The following values are all machine-learning estimates of the named functional's results, rather than calculations or measurements. Some random noise has been added.

The entry for a substitutional Sb atom where TiNi2Ga meets Ge(110) (remark: an idealized interface) records the surrogate r2SCAN interface segregation energy as -1.36 eV.
This section concerns a defect pair in SiGe, ordered as zinc blende (the real alloy is random) with substitutional La on the Ge site next to substitutional Be on the Si site, whose pair dissociation energy (energy needed to split the neutral pair into isolated neutral defects) in surrogate HSE06 is 1.9 eV.
We report the surrogate r2SCAN+rVV10 relaxed separation energy per unit area for the Au(111)/Ti-ended Ti2SC(0001) (211 MAX structure) stack with 1.6 atoms of B per square nanometre between the layers (remark: this method has passed no lab check, and failed one on pairs that react) as 3.8 J/m².
System: Ag(111) on Ta3N5(110) (pseudobrookite structure) with an amount of S equivalent to 0.81 ML trapped beneath the film (remark: not checked against measurements); functional: surrogate r2SCAN; relaxed separation work (lower of the values for leaving the impurity on the film or on the substrate): about 0.5 J/m2.
The surrogate HSE06 functional places the pair binding energy (energy of the isolated neutral defects minus that of the neutral pair) for the nearest-neighbour configuration of a single Au atom replacing Si and substitutional O in Si (Fd-3m) at 1.51 eV.
For the bulk-to-interface segregation energy for the Ta2Ni/Si(001) heterointerface hosting Bi on the Si sublattice (remark: an idealized interface), the surrogate r2SCAN value is -0.4 eV.
Within the surrogate r2SCAN approximation, the segregation energy (energy change on moving the dopant from inside the semiconductor to its most stable interface site) for interstitial Zr at the buried interface of CoSi-covered Si(111) (remark: an idealized interface) takes the value about -3.16 eV.
For the relaxed separation work (lower of the values for leaving the impurity on the film or on the substrate) of the Pd(001)/Sr-ended SrSnO3(010) (orthorhombic perovskite structure) interface with 12.3 Mg atoms per square nanometre (remark: this method failed a lab check: a work of adhesion's change between two substrates), surrogate r2SCAN+rVV10 yields 1.40 J/m2.
